# Machine-learning estimates (not simulated directly)

ML-DFT (PBEsol) gives MnTl (space group P4/mmm) an electrical resistivity at 300 K of 29.9 μΩ cm.
ML-DFT (PBEsol) predicts that LaMgAgAu (space group F-43m) has an electrical resistivity at 300 K of 39.2 μΩ cm.
ML-r2SCAN meta-GGA gives Dy₂CaSi₂ (space group P4/mbm) an electrical resistivity at 300 K of 55 μΩ cm.
ML-PBEsol + SOC predicts that Cu3Te4 (space group R-3m) has an electrical resistivity at 300 K of 29.8 μΩ cm.
ML-r2SCAN meta-GGA predicts that YPtGe (space group Pnma) has an electrical resistivity at 300 K of 34.1 μΩ cm.
ML-r2SCAN meta-GGA predicts that Mn₂Rh₂H (space group Cmce) has an electrical resistivity at 300 K of 24.7 μΩ cm.
ML-r2SCAN meta-GGA gives ZnCo₁₂Pb₇Se₈ (space group Cmmm) an electrical resistivity at 300 K of 109 μΩ cm.
ML-r2SCAN meta-GGA predicts that Ni₃AgRh₄ (space group I4/mmm) has an electrical resistivity at 300 K of 10.0 μΩ cm.
ML-r2SCAN meta-GGA gives YRu₂Al₂ (space group I4/mmm) an electrical resistivity at 300 K of 23.8 μΩ cm.
ML-r2SCAN meta-GGA gives NdTiGa₆ (space group P4/mmm) an electrical resistivity at 300 K of 22.8 μΩ cm.
ML-r2SCAN meta-GGA gives Y₅CdRh₄ (space group I4/m) an electrical resistivity at 300 K of 15.9 μΩ cm.
ML-r2SCAN meta-GGA gives Be₅V₅Mo₂ (space group C2/m) an electrical resistivity at 300 K of 63 μΩ cm.
ML-DFT (PBEsol) predicts that CrGe₄ (space group Im3̄m) has an electrical resistivity at 300 K of 38.4 μΩ cm.
ML-DFT (PBEsol) gives IrPb₄ (space group R3̄m) an electrical resistivity at 300 K of 50 μΩ cm.
ML-r2SCAN meta-GGA predicts that ZrCo₂SiC (space group Cmcm) has an electrical resistivity at 300 K of 35.1 μΩ cm.
ML-DFT (PBEsol) predicts that ZnCr₃Fe₆Te₄ (space group Pmmm) has an electrical resistivity at 300 K of 117 μΩ cm.
ML-r2SCAN meta-GGA predicts that Ti4TcP (space group P4/mcc) has an electrical resistivity at 300 K of 126 μΩ cm.
ML-r2SCAN meta-GGA predicts that Nb₆AuIn (space group Pm3̄) has an electrical resistivity at 300 K of 135 μΩ cm.
ML-r2SCAN meta-GGA gives ScW₂C₃ (space group P6̄m2) an electrical resistivity at 300 K of 46.1 μΩ cm.
ML-PBEsol + SOC predicts that HfCa₃ (space group Pm3̄m) has an electrical resistivity at 300 K of 58 μΩ cm.
ML-r2SCAN meta-GGA gives Sr2Cu6P5 (space group I4/mmm) an electrical resistivity at 300 K of 38.0 μΩ cm.
ML-r2SCAN meta-GGA predicts that Y₃Ag₂In₉ (space group Immm) has an electrical resistivity at 300 K of 34.0 μΩ cm.
ML-r2SCAN meta-GGA gives SnNbS2 (space group P63/mmc) an electrical resistivity at 300 K of 32.4 μΩ cm.
ML-r2SCAN meta-GGA predicts that Be₂Ga₂Si₂Rh₃Au₁₃ (space group Cmmm) has an electrical resistivity at 300 K of 22.3 μΩ cm.